Values estimated by a neural network (not first-principles results)

Calculations on trigonal Zr₅Te₆(101̄1) grown on xenotime TbPO₄(110) with ML-r²SCAN+rVV10 (remark: this method failed a lab check) yield a W_sep of 0.54 J/m2. With ML-r²SCAN+rVV10, we obtain for cubic YH₂(110) grown on hexagonal WSe₂(0001) (remark: this method failed a lab check) a W_sep of 0.80 J/m2. Calculations on β-W(100) grown on tetragonal CuInS₂(101) with ML-r²SCAN+rVV10 (remark: this method failed a lab check) yield a W_sep of 2.96 J/m2. Calculations on rutile RuO₂(101) grown on tetragonal Ba₂ZnN₂(001) with ML-r²SCAN+rVV10 (remark: this method failed a lab check) yield a W_sep of 1.21 J/m2. With ML-r²SCAN+rVV10, we obtain for F-43m CuBr(111)B on P4/nmm BiOBr(001) (remark: this method failed a lab check) a W_sep of 0.28 J/m2. Calculations on cubic TaN(100) grown on rhombohedral LaSb₅O₁₂(101̄4), lattice match 2 with ML-r²SCAN+rVV10 (remark: this method failed a lab check) yield a W_sep of 2.53 J/m2. Calculations on cubic Ca(100) grown on zinc-blende AlSb(111)B with ML-r²SCAN+rVV10 (remark: this method failed a lab check) yield a W_sep of 2.14 J/m2. Calculations on Fm-3m Cu(111) on P42/mbc SeO2(100) with ML-r²SCAN+rVV10 (remark: this method failed a lab check) yield a W_sep of 0.59 J/m2.